formula & space group & system & method & remark & result \\
\hline
gold(III) oxide (Au$_{2}$O$_{3}$) & Fdd2 & substitutional Ho on the Au site & ML-hybrid DFT (HSE06) & further charges may be stable; 4f levels left out & (1+/0) CTL above the VBM 0.4 eV \\
Ba$_{3}$In$_{2}$O$_{6}$(001) with a BaF$_{2}$(111) overlayer & - & - & ML-r2SCAN+rVV10 & this method failed a lab check & W$_{sep}$ 0.6 J/m² \\
CsMnCrBr$_{5}$Cl$_{2}$ & P$\bar{4}$m2 & - & ML-r2SCAN+U & - & effective hole mass 2.2 mₑ \\
BiAlO$_{3}$(11$\bar{2}$0) with an AgAlTe$_{2}$(101) overlayer & - & - & ML-r2SCAN+rVV10 & this method failed a lab check & W$_{sep}$ 1.2 J/m² \\